Ba2PtCu6Al intermetallic [#12] / ML-r²SCAN / L* (CIELAB colour): 79.5
titanium niobium nitride TiNb4N10 [#123] / ML-r²SCAN / L* (CIELAB colour): 67.8
BaRhPtSn2 intermetallic [#129] / ML-r²SCAN / L* (CIELAB colour): 79.7
tantalum nitride Ta8N11 [#44] / ML-r²SCAN / L* (CIELAB colour): 69.7
Au5Fe3 intermetallic [#65] / ML-r²SCAN / L* (CIELAB colour): 82.1
La2Ni4AuGe3 [P-4m2] / ML-r²SCAN / L* (CIELAB colour): 76.9
lanthanum nickel antimonide La4Ni3Sb8 [#115] / ML-r²SCAN+rVV10 / L* (CIELAB colour): 71.1
palladium iridium phosphide PdIr4P4 [#86] / ML-r²SCAN / L* (CIELAB colour): 74.0
La2NbSbSr [#44] / ML-r²SCAN+rVV10 / L* (CIELAB colour): 75.2
Ti10Ga3Sb3 [P-62m] / ML-r²SCAN / L* (CIELAB colour): 77.3
TiVCTe2 [P3m1] / ML-r²SCAN+rVV10 / L* (CIELAB colour): 74.2
Ir4Ga intermetallic [#74] / ML-r²SCAN / L* (CIELAB colour): 84.8
Mg3Ta2La7 intermetallic [#139] / ML-r²SCAN / L* (CIELAB colour): 83.5
strontium iron platinum silicide SrFePtSi2 [#119] / ML-r²SCAN / L* (CIELAB colour): 73.2
Ni8GaSi2 [C2/m] / ML-r²SCAN / L* (CIELAB colour): 79.7
In2Mo2Pt6Rh3 [Pmm2] / ML-r²SCAN / L* (CIELAB colour): 84.5
Ba10Ca3Sc8Ga intermetallic [#71] / ML-r²SCAN / L* (CIELAB colour): 77.8
yttrium rhodium iridium germanide Y2Rh3IrGe4 [#115] / ML-r²SCAN / L* (CIELAB colour): 74.7
Ca6Co16PPd8Sn2 [#8] / ML-r²SCAN / L* (CIELAB colour): 79.3
Sc11SiP4S7 [C2] / ML-r²SCAN / L* (CIELAB colour): 57.7
CaY2Au4Rh intermetallic [#166] / ML-r²SCAN / L* (CIELAB colour): 80.2
strontium palladium silicide SrPd2Si3 [#191] / ML-r²SCAN / L* (CIELAB colour): 77.4
Ge3Mo3Ni13Zn9 [#87] / ML-r²SCAN / L* (CIELAB colour): 79.3
Ti2Nb2F [I4/mmm] / ML-r²SCAN / L* (CIELAB colour): 80.0
CaIn4La2 intermetallic [#65] / ML-r²SCAN / L* (CIELAB colour): 79.9
NbVNGa2 [P3m1] / ML-r²SCAN+rVV10 / L* (CIELAB colour): 78.0
SrMgPtCu intermetallic [#216] / ML-r²SCAN / L* (CIELAB colour): 83.6
Mn5As [Cmmm] / ML-r²SCAN / L* (CIELAB colour): 74.9
CGa2NNb4 [#164] / ML-r²SCAN / L* (CIELAB colour): 77.0
calcium lanthanum silicide CaLa2Si [#63] / ML-r²SCAN / L* (CIELAB colour): 77.1
Ba3Sr12Mg [P4/mmm] / ML-r²SCAN / L* (CIELAB colour): 84.7
ReMoNiRu intermetallic [#47] / ML-r²SCAN / L* (CIELAB colour): 85.2